Rough figures, taken from calculations and perturbed at random.

The (1+/0) defect level above the top of the valence band obtained with approximate DFT-HSE06 for nickel at an interstitial site (Niᵢ) in Si-I (remark: at or just beyond a band edge in HSE06) is about -0.1 eV.
Within approximate DFT-HSE06, the (2-/3-) defect level above the top of the valence band for the vacancy-magnesium pair (V(Al)–Mg(Al)) in alpha-Al₂O₃ (R3̄c, rhombohedral) (remark: Mg_Al–v_Al can rearrange into a lower defect) comes to about 2.04 eV.
The approximate DFT-HSE06 result for the (0/1-) defect level above the top of the valence band of the carbon-beryllium pair (C(N)–Be(Al)) in wurtzite AlN (P6₃mc, hexagonal) is 1.81 eV.
Q: What is the approximate DFT-HSE06 (1-/3-) defect level above the top of the valence band for Ge on Zr's site next to interstitial F in monoclinic ZrO2 (P21/c) (remark: Ge_Zr–F_i can rearrange into a lower defect)? A: 4.16 eV.
Approximate PBE0 | the oxygen-gallium pair (Oᵢ–Ga(Zn)) in InGaZnO₄ (P2/m, monoclinic, ordered alloy phase) | (1+/1-) defect level above the top of the valence band | about 2.3 eV
With exchange and correlation described by approximate DFT-r2SCAN, the (2+/1+) defect level above the top of the valence band for Ca on Al's site next to a vacancy of Al in wurtzite AlN (P63mc) (remark: Ca_Al–v_Al(+2) can rearrange into a lower defect; the host may rearrange around Ca_Al–v_Al(+2); Ca_Al–v_Al(+1) can rearrange into a lower defect; the host may rearrange around Ca_Al–v_Al(+1); Ca_Al–v_Al can rearrange into a lower defect) is 0.20 eV.
The value we adopt for the approximate PBE0 (0/2-) defect level above the top of the valence band of the phosphorus-nitrogen pair (P(Si)–N(O)) in low quartz (SiO₂) (remark: the host may rearrange around N_O–P_Si(-2)) is about 7.69 eV.
Checked the approximate DFT-HSE06 (1+/0) defect level above the top of the valence band for the cobalt-indium pair (Coᵢ–In(Si)) in Si-I (remark: at or just beyond a band edge in HSE06) and got about 0.15 eV.
With the approximate DFT-r2SCAN functional, the (1-/2-) defect level above the top of the valence band for the vacancy-lanthanum pair (V(F)–La(Ca)) in cubic CaF₂ works out to 8.52 eV.
The approximate DFT-HSE06 functional places the (0/1-) defect level above the top of the valence band for an iron-for-gallium substitution (Fe(Ga)) in β-Ga₂O₃ (C2/m, monoclinic) at about 4.09 eV.
Property: (2+/0) defect level above the top of the valence band; system: the lanthanum-calcium pair (La(Zr)–Ca(Zr)) in m-ZrO₂ (remark: the host may rearrange around Ca_Zr–La_Zr(+2); the host may rearrange around Ca_Zr–La_Zr(0)); approximate DFT-HSE06 value: 0.68 eV.
In approximate DFT-r2SCAN, the (2-/4-) defect level above the top of the valence band associated with C on O's site next to Ca on Zr's site in monoclinic ZrO2 (P21/c) is 2.62 eV.
The predicted (2+/1+) defect level above the top of the valence band for a magnesium-for-titanium substitution (Mg(Ti)) in anatase TiO₂ (I4₁/amd, tetragonal) (remark: the host may rearrange around Mg_Ti(+2); the host may rearrange around Mg_Ti(+1)), using approximate DFT-HSE06, is 0.71 eV.
Evaluating the (1-/2-) defect level above the top of the valence band for O on N's site next to Si on Al's site in wurtzite AlN (P63mc) (remark: at or just beyond a band edge in HSE06) with approximate PBE0 gives 5.90 eV.
Entry for the hydrogen-fluorine pair (Hᵢ–Fᵢ) in wurtzite GaN (remark: F_i–H_i(+2) can rearrange into a lower defect; F_i–H_i can rearrange into a lower defect): approximate DFT-HSE06 (2+/1+) defect level above the top of the valence band = about 0.02 eV.
Going by approximate DFT-HSE06, the (1+/1-) defect level above the top of the valence band for Ge on Y's site next to a vacancy of O in cubic Y2O3 (Ia-3) should be 4.09 eV.
Note that the approximate DFT-HSE06 (1+/3-) defect level above the top of the valence band for C on O's site next to N on O's site in monoclinic HfO2 (P21/c) (remark: a level of C_O–N_O may be missing) is 3.46 eV.
Entry for Mg on In's site next to interstitial F in bixbyite In2O3 (Ia-3) (remark: Mg_In–F_i can rearrange into a lower defect): approximate DFT-HSE06 (1-/2-) defect level above the top of the valence band = 1.40 eV.
